Estimated by a model fitted to DFT

Q: What does ML-estimated HSE give for the cobalt-gallium pair (Co_C–Ga_Si) in 4H-silicon carbide (remark: shallow levels aren't counted)?
A: The (+2/+1) double donor level above the valence band is 0.88 eV.

Task: estimate the surrogate HSE result for the nitrogen-cobalt pair (N_O–Co_i) in monoclinic hafnium oxide [P21/c, no. 14].
Answer: complex binding energy ((N_O-Co_i)^+8 from N_O^+5 + Co_i^+3, positive if bound) -2.35 eV

Q: What does estimated HSE give for the vacancy-gallium pair (V_N–Ga_i) in wurtzite gallium nitride [P63mc, no. 186]?
A: The complex binding energy (neutral defects, positive if bound) is 3.39 eV.

Task: estimate the surrogate r²SCAN result for vacancy-mediated tungsten diffusion on the silicon sublattice in diamond-cubic silicon (1- charge state).
Answer: migration barrier 1.88 eV